## Rb2MgGeTe4 in I-42m
ML-HSE06 results
predicted energy gap: 1.48 eV

## triclinic Si<sub>4</sub>Ag<sub>2</sub>SbAsS<sub>12</sub> in P-1, #2
ML-HSE06 results
predicted energy gap: 2.45 eV

## trigonal HgCd<sub>2</sub>Te<sub>3</sub> in P3m1, #156
ML-GW (G₀W₀@r2SCAN) results
predicted energy gap: 0.81 eV

## monoclinic Cs<sub>8</sub>Na<sub>5</sub>Cd<sub>2</sub>AgAs<sub>6</sub> in C2/c, #15
ML-G0W0 with spin-orbit coupling results
predicted energy gap: 1.52 eV

## tetragonal Zn<sub>2</sub>SSe in I-42d, #122
ML-G0W0 with spin-orbit coupling results
predicted energy gap: 3.12 eV

## triclinic sodium yttrium molybdate (NaYMo<sub>2</sub>O<sub>8</sub>) in P1, #1
ML-HSE06 results
predicted energy gap: 4.61 eV

## Y6TaVZn49Ir4 in F-43m
ML-HSE06 results
predicted energy gap: 0.00 eV

## triclinic K<sub>2</sub>Zn<sub>2</sub>B<sub>6</sub>W<sub>3</sub>O<sub>17</sub> in P-1, #2
ML-HSE06 results
predicted energy gap: 2.16 eV

## Ca2NiPN in P4/mmm
ML-HSE06 results
predicted energy gap: 0.00 eV

## monoclinic Sn<sub>9</sub>MoPbO<sub>23</sub> in C2/m, #12
ML-HSE06 results
predicted energy gap: 2.54 eV

## tetragonal CuInGeS<sub>4</sub> in I-4, #82
ML-GW (G₀W₀@r2SCAN) results
predicted energy gap: 2.04 eV

## triclinic Cu<sub>18</sub>Cd<sub>11</sub>Sn<sub>9</sub>AsHS<sub>39</sub> in P1, #1
ML-DD-r2SCANH with spin-orbit coupling results
predicted energy gap: 1.08 eV